Estimates, from a fitted model

Columns: ML-estimated E_g [electron volts]; ML-estimated incompressibility [gigapascals]; ML-estimated highest phonon frequency [cm⁻¹]
monoclinic Tl₃Nb₂CuS₁₂ (P2₁/c, #14) | 1.22 28 500
Cs₂AgBi₀.₈₄Sb₀.₁₆Br₆ | 2.14 24 180
NaLaTl₂Cl₆ | 4.54 21 240
C₄H₃OS₂Br | 2.46 11 3300
Ag₇AsSe₂.₄S₃.₆ | 0.88 47 340
Al₀.₉Ga₀.₁P | 2.48 90 460
Cu₂MgSn₀.₈₁Ge₀.₁₉S₄ | 1.74 69 390
Dy₃InS₆ | 2.07 79 350
rhombohedral RbYSe₁.₉S₀.₁ (R3̄m, #166) | 3.17 40 220
Tb₂Y₆B₂S₁₅ | 2.40 77 650
Ba₀.₄Sr₀.₆MgPF | 2.14 57 370
Ti₂MnO₆ | 1.98 190 780
PtS₄Sn | 1.41 49 360
KCu2SbSe3 | 1.37 26 250
AgPrS₂ | 2.07 65 280
Sn₀.₆₂Ge₀.₃₈Se | 0.95 37 220
Cd2.3Zn0.7As2 (I41/acd) | 0.37 58 230
Na₂Pd₀.₉K₀.₁O₈ | 2.13 32 960
B₁₀H₁₆Ti₀.₅Sn₀.₅O | 3.86 15 3000
Ba₂CdO₃ | 3.18 80 480
Na₂Yb₄Ti₄Sn₂O₁₉ | 3.52 160 810
Os₂.₂₅Re₀.₇₅C₁₂I₂O₁₂ | 2.38 16 2000
CoNa₀.₁Ag₀.₉O₂ | 1.43 160 660
BaAl₂Se₄ | 4.19 32 420